Estimated by a model fitted to DFT

| Formula | Method | Remark | Interfacial work of separation [J/m2] |
|---|---|---|---|
| Pm-3m YZn(110) on I-42d CuBSe2(101) | ML-predicted r2SCAN+rVV10 | this method failed a lab check: work of separation | 2.07 |
| Bi2Se3 (0001) (R-3m)/Sr2NI (0001) (R-3m) interface | ML-predicted r2SCAN+rVV10 | - | 0.15 |
| InGaO3 (0001) (P63/mmc)/Cs2O (10-14) (R-3m) interface | ML-predicted r2SCAN+rVV10 | - | 0.85 |
| NdGa2 (10-11) (P6/mmm)/Tb2O2Te (101) (I4/mmm) interface | ML-predicted r2SCAN+rVV10 | this method failed a lab check: work of separation | 1.41 |
| ScGe2 (010) (Cmcm)/P (010) (Cmce) interface | ML-predicted r2SCAN+rVV10 | this method failed a lab check: work of separation | 1.46 |
| I41/a CaMoO4(001) on F-43m GaP(100) | ML-predicted r2SCAN+rVV10 | - | 0.79 |
| Ir(111) on Ta-ended Ta2B(001) (CuAl2 structure) | ML-predicted r2SCAN+rVV10 | this method has passed no lab check, and failed one on pairs that react | 6.14 |
| Ba3Nb2O8 (01-12) (R-3m)/LaInO3 (100) (Pnma) interface | ML-predicted r2SCAN+rVV10 | - | 1.26 |
| NbSi2 (0001) (P6222)/MgV2O6 (001) (C2/m) interface | ML-predicted r2SCAN+rVV10 | this method failed a lab check: work of separation | 1.34 |
| W2B (101) (I4/mcm)/HoHg (111) (Pm-3m) interface | ML-predicted r2SCAN+rVV10 | - | 3.39 |
| Pt (100) (Fm-3m)/TiSi2 (001) (Fddd) interface | ML-predicted r2SCAN+rVV10 | - | 5.15 |
| La (0001) (P63/mmc)/Bi2Te2Se (0001) (R-3m) interface | ML-predicted r2SCAN+rVV10 | this method failed a lab check: work of separation | 1.82 |
| Im-3m Cs(100) on P63/mmc AuSn(10-11) | ML-predicted r2SCAN+rVV10 | - | 1.1 |
| HgF2 (110) (Fm-3m)/Ho2O2Se (01-11) (P-3m1) interface | ML-predicted r2SCAN+rVV10 | - | 1.58 |
| ThIr5 (11-21) (P6/mmm)/In (101) (I4/mmm) interface | ML-predicted r2SCAN+rVV10 | - | 2.98 |
| Tc (10-11) (P63/mmc)/TbMg (110) (Pm-3m) interface | ML-predicted r2SCAN+rVV10 | - | 3.37 |
| I4/m Ti5Te4(110) on I4/m Hf5Te4(110) | ML-predicted r2SCAN+rVV10 | - | 0.75 |
| Fe3Al2Si4 (001) (Cmcm)/ZrTe5 (010) (Cmcm) interface | ML-predicted r2SCAN+rVV10 | - | 1.25 |
| CuMnAs (100) (P4/nmm)/C (111) (Fd-3m) interface | ML-predicted r2SCAN+rVV10 | this method failed a lab check: work of separation | 3.69 |
| Cu (111) (Fm-3m)/Si (110) (Fd-3m) interface | ML-predicted r2SCAN+rVV10 | this method failed a lab check: work of separation | 2.88 |
| Zr5Si3 (10-10) (P63/mcm)/BiInO3 (100) (Pna21) interface | ML-predicted r2SCAN+rVV10 | this method failed a lab check: work of separation | 3.79 |
| Im-3m Li(110) on P63/mmc Be(0001) | ML-predicted r2SCAN+rVV10 | - | 2.05 |
| W5Si3 (100) (I4/mcm)/Pt2Si (101) (I4/mmm) interface | ML-predicted r2SCAN+rVV10 | - | 3.02 |
| Pm-3m FeNi3(100) on P63/mmc InSe(0001) | ML-predicted r2SCAN+rVV10 | this method failed a lab check: work of separation | 1.47 |